# Estimates from a network trained on simulations for known or invented materials (not first-principles results)

formula  symmetry  system  functional  remark  result
La2RuIr3Sb4  P-4m2  -  ML-r2SCAN meta-GGA  -  formation energy -0.74 eV per atom
a-(SiO₂)₀.₈₀₂(Ta₂O₅)₀.₁₃₈(Al₂O₃)₀.₀₆  -  -  ML-r2SCAN meta-GGA  a learned potential made the glass  estimated Eg including tail states 3.88 eV
Ca1 Pt1 S6 Te1  P312  -  ML-r2SCAN meta-GGA  -  ε(0) 14.2
Ga1 Mg12 Pd4 Rh7  P4/mmm  (001) surface  ML-r2SCAN meta-GGA  -  electron work function 4.10 eV
monolayer SnO on Ti3C2Cl2  -  -  ML-r2SCAN+rVV10  -  unrelaxed W_sep 0.19 J/m^2
CaCu2F6  C2/m  -  an ML model of an optimally tuned hybrid  -  estimated bandgap energy 6.46 eV
Fe1 In4 Lu3 Rh1  P6̄  -  ML-r2SCAN+rVV10  -  estimated bandgap energy 0.00 eV
Rh6Pd2Ge6Ba  P-4m2  -  ML-HSE06 hybrid DFT  -  estimated bandgap energy 0.00 eV
In₀.₃₁₂₅Al₀.₃₁₂₅Ga₀.₃₇₅As₀.₂₅P₀.₇₅/Hg₀.₃₇₅Zn₀.₆₂₅S heterojunction on a (001) In₀.₁₂₅Al₀.₈₇₅As substrate  -  -  ML-HSE06 + spin-orbit coupling  this method failed a lab check  CBM of Hg₀.₃₇₅Zn₀.₆₂₅S relative to In₀.₃₁₂₅Al₀.₃₁₂₅Ga₀.₃₇₅As₀.₂₅P₀.₇₅ -0.82 eV
hafnium(IV) carbonate (Hf(CO₃)₂)  R3̄  -  ML-G0W0 with spin-orbit coupling  -  estimated bandgap energy 7.46 eV
Li1 Nb1 S2  P6₃/mmc  (101̄0) surface, from the bulk band edges  ML-HSE06 hybrid DFT  -  valence band maximum below the vacuum level 4.10 eV
Cs16Np7MoS4O28  P-1  -  ML-r2SCAN meta-GGA  -  hole effective mass mh* 31.1 m0
NiGeTeO6  P-31c  -  ML-r2SCAN+U+rVV10  -  bulk modulus B 164 GPa
Cs1 Mg4 P3  P4/mmm  -  an ML model of an optimally tuned hybrid with spin-orbit coupling  -  estimated bandgap energy 2.45 eV
Mg2Ru3Al3  Amm2  -  ML-r2SCAN meta-GGA  -  Drude plasma energy ħΩ_p 3.28 eV
Fe1 W1 Y2  I4/mmm  -  ML-r2SCAN meta-GGA  -  formation energy 0.21 eV per atom
amorphous N75Mg16Ti9 oxide  -  -  ML-r2SCAN meta-GGA  a learned potential made the glass  low-frequency dielectric constant 7.7
film of P2/c Lu₂WO₆(100) on P6₃/mmc BaAgSb(101̄2)  -  -  ML-r2SCAN+rVV10  this method failed a lab check  work per unit area to separate the interface into two free surfaces 1.10 J/m^2
a-P₀.₅₇La₀.₄₃O₀.₈₂₈N₀.₈₂₈  -  -  ML-r2SCAN meta-GGA  a learned potential made the glass  low-frequency dielectric constant 15.9
As1 O12 Ra2 W2 Y1  I4₁/a  -  ML-r2SCAN meta-GGA  -  electron effective mass 2.8 m0
C₁₀H₁₄N₂O₄  P1̄  (112̄) surface  ML-r2SCAN+U  -  E_surf 0.14 J/m^2
Ca8 Cd1 O1 S8  R3m  -  ML-HSE06 hybrid DFT  -  electronic part of the relative permittivity (εel) 4.39
Co3B on AlGaN2(0001)  -  -  ML-r2SCAN meta-GGA  -  interfacial energy per unit area (γ_int) 2.40 J/m^2
In₀.₂₅Ga₀.₇₅As/InAs₀.₈₇₅Sb₀.₁₂₅ heterojunction on a (001) InAs substrate  -  -  ML-HSE06 + spin-orbit coupling  this method failed a lab check  VBM of In₀.₂₅Ga₀.₇₅As relative to InAs₀.₈₇₅Sb₀.₁₂₅ 0.09 eV